{"formula": "melt-quenched amorphous B0.46La0.31Si0.23O1.61", "xc": "ML-r²SCAN", "remark": "a learned potential made the glass", "low-frequency dielectric constant": 10.2}
{"formula": "amorphous Al83Pb17 oxide", "xc": "ML-r²SCAN", "remark": "a learned potential made the glass", "low-frequency dielectric constant": 10.5}
{"formula": "melt-quenched amorphous zirconium hafnium oxide (Zr0.89Hf0.11O2)", "xc": "ML-r²SCAN", "remark": "a learned potential made the glass", "low-frequency dielectric constant": 23.8}
{"formula": "amorphous In74Zn11Si11Hf4 oxide", "xc": "ML-r²SCAN", "remark": "a learned potential made the glass", "low-frequency dielectric constant": 14.9}
{"formula": "melt-quenched amorphous silicon lanthanum oxynitride (Si0.76La0.24O0.372N1.005)", "xc": "ML-r²SCAN", "remark": "a learned potential made the glass", "low-frequency dielectric constant": 13.0}
{"formula": "melt-quenched amorphous silicon-carbon-nitrogen-hydrogen (41 at.% Si, 26 at.% C, 8 at.% N and 25 at.% H, mass density 2.240 g cm⁻³)", "xc": "ML-r²SCAN", "remark": "a learned potential made the glass", "low-frequency dielectric constant": 8.1}
{"formula": "amorphous Ge57Mo43 oxide", "xc": "ML-r²SCAN", "remark": "a learned potential made the glass", "low-frequency dielectric constant": 7.6}
{"formula": "amorphous C56Al36B8 oxide", "xc": "ML-r²SCAN", "remark": "a learned potential made the glass", "low-frequency dielectric constant": 4.92}